Neural-network predictions for possibly hypothetical materials (not first-principles results)

[ML-r2SCAN+rVV10 with HSE06 band edges] RuAl(100) deposited on rhombohedral GeTe(11-20) (remark: this method failed a lab check): n-type Schottky barrier height = 0.5 eV
[ML-r2SCAN+rVV10 with HSE06 band edges] TaC(100) deposited on LaCuOS(001) (remark: this method failed a lab check): n-type Schottky barrier height = 1.7 eV